Machine-learning estimates, not calculations

[ML-predicted HSE06] wurtzite GaN (P63mc), Ba-on-Ga substitution and the Be_i defect on neighbouring sites (remark: shallow levels aren't counted): ε(+2/+1) − E_V = 0.19 eV
[ML-estimated HSE06] HfZrO4 (Pc), Cd on Hf's site next to Na on Zr's site, an ordered alloy: binding energy of the neutral pair = 0.99 eV
[ML-predicted HSE06] monoclinic HfO2 (P21/c), Se on O's site next to interstitial N: binding energy, neutral complex from neutral partners = 0.36 eV
[ML-r2SCAN] Al2O3, Mn interstitial in charge state +2, corundum: energy barrier for diffusion (excluding formation) = 3.3 eV
[surrogate HSE06] hexagonal La2O3, substitutional C on the O sublattice next to Zn on the La site: binding energy for all-neutral constituents = 3.69 eV
[estimated HSE06] β-Si3N4 (P63/m), N interstitial beside Ti on the Si site (remark: shallow levels aren't counted): energy of the -2/-3 transition above the valence band top = 4.12 eV
[estimated HSE06] wurtzite ZnO, Hf on Zn's site next to Si on Zn's site: E_B (neutral) = -1.28 eV
[ML-predicted HSE06] sinoite (Si2N2O), Ge replacing a Si atom next to Ti on the Si site: fixed-charge binding energy (q = -1) = 0.11 eV
[ML-estimated HSE06] 4H-SiC, P at a C site next to a Te_Si substitution (remark: shallow levels aren't counted): transition level for +3/+1 relative to the VBM = 1.54 eV
[ML-predicted HSE06] wurtzite AlN, As on the N site paired with C substituting for N: reaction energy gain for As_N(0) + C_N(0) → As_N–C_N(0) = 0.74 eV
[ML-predicted r2SCAN] CaF2 (Fm-3m), S atom at an interstitial site with charge -2, fluorite-type: energy barrier for diffusion (excluding formation) = 0.99 eV
[ML-HSE06] GaP (F-43m), N interstitial [+1], zinc-blende: migration enthalpy = 1.59 eV
[surrogate HSE06] 2H-WSe2 (P63/mmc), K atom occupying a W site beside Al substituting for W: binding energy of the complex formed via Al_W(0) + K_W(+1) → Al_W–K_W(+1) = 1.75 eV
[surrogate HSE06] rhombohedral LaAlO3, Nb at a site normally held by Al immediately neighbouring Mo occupying one Al site: binding energy (positive if they attract) (Mo_Al(0) + Nb_Al(+1) → Mo_Al–Nb_Al(+1)) = 0.36 eV
[surrogate r2SCAN] BAs, +3 state of La_B–V_B pair, zinc-blende: migration enthalpy = 3.94 eV
[ML-predicted HSE06] low quartz (SiO2), Mg on Si's site next to interstitial O: binding energy of the +2 complex = 2.57 eV
[ML-predicted HSE06] litharge-type SnO, As atom occupying an O site next to substitutional Si on the Sn sublattice: binding energy for E_F pinned at mid-gap = 0.31 eV
[ML-estimated HSE06] monoclinic ZrO2 (P21/c), Hf_Zr-Fe_i complex: reaction energy gain for Hf_Zr(0) + Fe_i(+2) → Hf_Zr–Fe_i(+2) = 0.03 eV
[ML-estimated HSE06] bulk 2H-MoS2, Sr on Mo's site next to interstitial Cu (remark: shallow levels aren't counted): 0/-1 thermodynamic level (from VBM) = 0.33 eV
[estimated HSE06] bixbyite Y2O3, Al at an Y site paired with Nb at an Y site: energy gain upon Al_Y(0) + Nb_Y(0) → Al_Y–Nb_Y(0) = 0.3 eV
[ML-estimated HSE06] ZnS (F-43m), Mo in interstitial configuration carrying total charge +2, zinc-blende: hopping barrier for long-range diffusion = 1.09 eV
[ML-estimated HSE06] c-In2O3, Si_O-V_In complex: pair binding energy (Si_O(+2) + v_In(0) → Si_O–v_In(+2)) = 6.71 eV
[estimated HSE06] bulk hexagonal BN, nearest-neighbour configuration of a single Be atom replacing B and one F atom in place of a host N atom: fixed-charge binding energy for Be_B(-1) + F_N(+1) → Be_B–F_N(0) = 2.51 eV
[ML-estimated r2SCAN] Al (Fm-3m), Ti migration by the vacancy mechanism, fcc, on Al's site, paired with a vacancy of Al: rate-limiting migration barrier = 1.46 eV
[ML-estimated HSE06] InGaZnO4 (P2/m), Mg on the In site paired with Sc substituting for Ga, an ordered alloy: binding energy (positive if they attract) (Fermi level at the valence band's top) = 0.12 eV
[estimated r2SCAN] rock-salt MgO, Sb interstitial with charge +3: migration barrier = 2.18 eV
[ML-predicted HSE06] α-quartz GeO2, Y on the Ge sublattice adjacent to the Sn_Ge substitutional defect (remark: shallow levels aren't counted): energy of the +1/0 transition above the valence band top = 1.31 eV
[ML-estimated HSE06] zinc-blende ZnSe, Hf interstitial carrying total charge +2: migration barrier = 1.32 eV
[estimated HSE06] β-Ga2O3, Cu-on-Ga substitution and Br substituting for O side by side: binding energy (positive if they attract) (Br_O(+1) + Cu_Ga(-1) → Br_O–Cu_Ga(0)) = 1.18 eV
[ML-estimated HSE06] silicon, one Si atom in an interstitial position with an interstitial Be atom as its nearest neighbour: association energy for Be_i(0) + Si_i(+1) → Be_i–Si_i(+1) = 2.03 eV
[ML-estimated HSE06] cuprite Cu2O, extra H atom between lattice sites directly beside Ge occupying one Cu site: energy lowering upon pairing, Ge_Cu(+1) + H_i(+1) → Ge_Cu–H_i(+2) = -0.5 eV
[ML-predicted HSE06] ZrSiO4 (I41/amd), substitutional lanthanum on the silicon sublattice beside calcium on the zirconium site: binding energy (positive if they attract) (between neutral defects) = 1.37 eV